# Machine-learning estimates

formula  symmetry  system  theory  remark  result
a-Si–Ca–Mg–O–N (29.3 at.% Si, 7.4 at.% Ca, 7 at.% Mg, 23.1 at.% O and 33.2 at.% N)  -  -  ML-r²SCAN with HSE06's shift  a learned potential made the glass; this method failed a lab check  estimated Tauc gap 4.87 eV
Sr3TaAs3O  Pnma  -  ML-r2SCAN meta-GGA  -  mean lattice thermal conductivity with one isotope of each element at 300 K by the Boltzmann equation in r2SCAN 3.23 W/(m K)
a-BaTeS (atomic ratio Ba:Te:S = 11:36:53)  -  -  ML-r²SCAN+rVV10  a learned potential made the glass  density 4.34 g/cm³
NiMnS2  P-4m2  (001) face  ML-r2SCAN meta-GGA  -  surface energy 0.23 J/m²
CuTe(001) on TbPO4(100)  -  -  ML-r²SCAN+rVV10 with HSE06 band edges  this method failed a lab check; 4f levels left out  electron barrier 4.11 eV
Ba2MnO3  C2/c  (10-1) face, from the bulk band edges  ML-HSE06 hybrid DFT  -  ionization potential 3.23 eV
PdTe2 on top of H-terminated diamond(100)  -  -  ML-r2SCAN meta-GGA  -  interface energy 0.82 J/m²
Pt3GaSi5  P-1  -  ML-r2SCAN meta-GGA  -  estimated band gap 0.00 eV
Ba2Ga2Si2IrRu  C222_1  -  ML-r2SCAN meta-GGA  -  plasma frequency 3.26 eV
amorphous Ti0.9Hf0.1O2 on Si3Ge  -  -  ML-r²SCAN with hybrid band edges  a learned potential made the glass; this method failed a lab check  electron barrier 0.34 eV
Y2IrZn3  P6_3/mmc  -  ML-r2SCAN meta-GGA  -  bulk modulus 104 GPa
Ru5RhAu2O14  C2/m  Ru–Au antisite pair, charge: 0  ML-r2SCAN meta-GGA  -  energy to exchange two nearby atoms 2.19 eV